Machine-learning estimates for possibly hypothetical materials (not first-principles results):

ML-r²SCAN predicts that a (0001) slab of rhombohedral AcBaB4C2 (R-3m, rhombohedral) has a surface energy of 0.68 J m-2. ML-r²SCAN+rVV10 predicts that a film of Ge2As2Te5 (0001) on BiF3 (100) (remark: this method failed a lab check) has a work of separation of 0.26 J m-2.